Machine-learning estimates, not calculations

## wurtzite GaN in P63mc, Ba on Ga's site next to Y on Ga's site
ML-HSE06 results
pair binding energy at total charge 0: 0.12 eV

## diamond cubic Si in Fd-3m, complex of the Ag-on-Si substitution and one Ga atom in place of a host Si atom at nearest-neighbour separation
ML-estimated HSE06 results
binding energy in the neutral charge state: 1.33 eV

## diamond-cubic Ge in Fd-3m, nearest-neighbour pair of Cl at an interstitial site and a single B atom replacing Ge
estimated HSE06 results
binding energy for B_Ge(-1) + Cl_i(+1) → B_Ge–Cl_i(0): 0.67 eV

## θ-Al2O3 in C2/m, La_Al-H_i complex
ML-estimated HSE06 results
binding energy (positive if they attract) (La_Al(0) + H_i(-1) → La_Al–H_i(-1)): 0.26 eV